Estimates, from a fitted model

Columns: ML-estimated melting point [K]; ML-estimated average atomic volume [Å³]; ML-estimated bulk modulus K [GPa]; ML-estimated Debye temperature [K]
EuMn2, 1200 20 51 239
Al3Tl5 (Cmcm, no. 63), 560 25 42.5 111
Sr2Dy4SnGe4O18, 1900 13.8 117 400
K2GeCl6 (P21/c, no. 14), 690 26 14.1 185
La26In9Ru8, 1100 30 49.1 167
Cd0.95Zn0.05As2 (I4122, no. 98), 890 25 44.8 215
Rb3DyCr2Br12, 860 32 14.0 133
Fe3O5, 1800 10.1 216 593